Surrogate-model predictions

Crystal	Case	Method	Remark	E(−1/0) - E_VBM [eV]
2H-MoS2	complex of a Be atom occupying a Mo lattice site and a Se atom occupying a S lattice site (Be_Mo–Se_S)	surrogate HSE06	shallow levels aren't counted	0.34